Estimates, from a fitted model

Columns: ML-estimated volume per atom [Å³]; ML-estimated melting point [K]; ML-estimated shear modulus G [gigapascals]
CrAsO3: 11.84, 1326, 54
MnNi2S4: 16.05, 1182, 36.7
NdBi2ClSe4 [P4/mmm]: 27.0, 1212, 22.2
Hf9P4B: 17.47, 2476, 96
NbGeNBr4O [P63/m]: 26.9, 613, 10.6
Sm3Sr8Te3Ru4O30: 13.49, 1785, 58
Cs3NiPCS7 [P21/m]: 28.3, 914, 8.2
ReBi0.72La0.28O4: 13.40, 1397, 57
CCl3KO3Te: 21.3, 535, 7.4
AgV3CuH24S4O24: 9.37, 580, 14.3
TbSm2B2SbO10: 11.96, 1881, 68
Cu0.25Mn0.75Cr2O4: 10.61, 2131, 65
Cd0.97Ni0.03S [P63mc]: 24.7, 1610, 17.1
Ca2Ba(BO3)2: 12.93, 1641, 35.8
Ba2Gd2Br4NCl3: 28.3, 1141, 15.5
ZnNiAs0.04P3.96O12: 11.66, 1210, 43.6
Bi6Pt9Se4S10O20F65: 15.67, 511, 8.0
RbH7C4N2O3: 10.24, 480, 9.3
Ag24H15GaF4O8S8: 14.14, 782, 12.5
CoC5O2H5Cr2: 10.61, 824, 20.0
Rb2Sc2ZrO6: 15.17, 2022, 55
Cs2Y2B3O3F11: 15.26, 978, 16.7
AgH8C3OCl2: 11.30, 367, 5.5
Sr1.95Ba0.05Tb2Co4O11: 11.25, 1741, 79
KH2WNO3: 14.23, 768, 12.2
Bi5LiO8: 15.85, 1107, 27.5
SnCdBi2: 35.1, 491, 13.2
RbAsH2O3: 14.99, 611, 10.1
(OH4)2SnCl6: 16.56, 350, 5.3
CsBi2.91Zn0.09Se5: 32.3, 1023, 14.7
DyNb6C5: 13.26, 2738, 128
Cs2PbHg2Cl8: 31.6, 630, 7.4